Predictions of a model fitted to DFT for known or invented materials (not calculations).

ML-r2SCAN+rVV10 with HSE06 band edges run on MgAg(110) (Pm-3m)/silicon(111) (Fd-3m) interface (remark: this method failed a lab check) finished: n-type Schottky barrier = 0.58 eV
ML-r2SCAN run on amorphous SiO2/HfO2 gate stack with 50% Rb–50% Ta oxide dipole layer (remark: a learned potential made the glass; this method failed a lab check; the HfO2 is largely crystalline) finished: threshold voltage shift = -1.183 V
ML-r2SCAN run on non-crystalline Al2O3–Y2O3–SrO (66.1 mol% Al2O3, 17.4 mol% Y2O3, 16.5 mol% SrO) (remark: a learned potential made the glass) finished: low-frequency dielectric constant = 10.6
ML-r2SCAN run on ScMg2O6P (space group P21/m) finished: CBM effective mass = 3.6 m_0
ML-r2SCAN run on Be4MgB2N2 (space group P63/mmc), (10-10) surface plane finished: γ_surf = 1.73 J/m²
an ML model of a learned potential run on amorphous Sb17Si16S48Se19 finished: density (d) = 3.11 g/cc
ML-r2SCAN+rVV10 run on amorphous Si53Hf47 oxide (remark: a learned potential made the glass) finished: per-atom formation energy = -3.27 eV atom⁻¹
ML-r2SCAN+rVV10 run on InK2RbAs2 (space group Ibam) finished: CBM effective mass = 0.159 m_0
ML-r2SCAN+rVV10 run on Pt3Ta2S8 (space group Pbam), (110) surface plane finished: ionization potential (IP) = 5.62 eV
ML-r2SCAN+rVV10 run on non-crystalline Ti86N14 (at.%, ρ = 2.289 g/cm³) (remark: a learned potential made the glass) finished: per-atom formation energy = -0.38 eV atom⁻¹
ML-r2SCAN with HSE06's shift run on non-crystalline Al2O3–SiO2–MgO–P2O5 (33.6 mol% Al2O3, 34.2 mol% SiO2, 28.8 mol% MgO, 3.4 mol% P2O5) (remark: a learned potential made the glass; this method failed a lab check) finished: predicted Tauc gap = 5.84 eV
ML-r2SCAN run on Hf3Ru2 (space group P63/mmc) finished: electrical resistivity at 300 K = 55 μΩ cm
ML-r2SCAN+rVV10 with HSE06 band edges run on tin dioxide (110) (P42/mnm)/cesium lead bromide (010) (Pnma) finished: valence band offset E_v(SnO2) − E_v(CsPbBr3) = -2.72 eV
ML-r2SCAN+rVV10 run on P21/c XeF4(11-1) on Pnma CsPbBr3(010), fit 2 (remark: this method failed a lab check) finished: W_sep = 0.60 J/m²
ML-r2SCAN+rVV10 with HSE06 band edges run on lanthanum aluminate (01-12) (R-3c)/Bi2Al4O9(001) (Pbam), coincidence cell 2 finished: valence band offset E_v(LaAlO3) − E_v(Bi2Al4O9) = 0.18 eV
ML-r2SCAN run on AlSr2Ge3 (space group Pnma) finished: ω_p = 2.19 eV